ML estimates

Within ML-r2SCAN meta-GGA, Pt3Ba on amorphous HfO2 (remark: a learned potential made the glass; this method failed a lab check) is found to have an effective metal work function of 3.77 eV.
crystalline RuZr/a-Al2O3 was studied in ML-r2SCAN meta-GGA (remark: a learned potential made the glass; this method failed a lab check), where its effective metal work function equals 3.77 eV.
SrY/a-ZrO2 was studied in ML-r2SCAN meta-GGA (remark: a learned potential made the glass; this method failed a lab check), where its effective metal work function equals 3.54 eV.
Within ML-r2SCAN meta-GGA, Ag3Zr/a-Al2O3 (remark: a learned potential made the glass; this method failed a lab check) is found to have an effective metal work function of 3.94 eV.
AgOs/a-HfO2 was studied in ML-r2SCAN meta-GGA (remark: a learned potential made the glass; this method failed a lab check), where its effective metal work function equals 4.00 eV.
Within ML-r2SCAN meta-GGA, Ba3La/a-ZrO2 (remark: a learned potential made the glass; this method failed a lab check) is found to have an effective metal work function of 3.56 eV.
LaPd on amorphous Al2O3 was studied in ML-r2SCAN meta-GGA (remark: a learned potential made the glass; this method failed a lab check), where its effective metal work function equals 3.40 eV.
Within ML-r2SCAN meta-GGA, Nb3Cu/a-HfO2 (remark: a learned potential made the glass; this method failed a lab check) is found to have an effective metal work function of 3.79 eV.